Surrogate-model predictions

| compound | symmetry | case | theory | remark | result |
|---|---|---|---|---|---|
| 4H-SiC | P63mc | complex of an Ag atom occupying a Si site and a S atom occupying a C site | ML-HSE06 | - | energy released by the reaction Ag_Si(-3) + S_C(+2) → Ag_Si–S_C(-1) 3.44 eV |
| wurtzite GaN | - | Mg_Ga substitution next to interstitial Cl | ML-predicted HSE06 | - | binding energy when E_F lies at mid-gap 1.13 eV |
| ferroelectric orthorhombic HfO2 | - | Ni atom at an interstitial site beside a W atom occupying a Hf site | surrogate HSE06 | - | binding energy associated with W_Hf(-3) + Ni_i(0) → W_Hf–Ni_i(-3) 1.24 eV |
| theta-Al2O3 | - | substitutional Sc on the Al site next to Cl substituting for O | ML-estimated HSE06 | shallow levels aren't counted | transition level above valence band (+1/-1) 6.17 eV |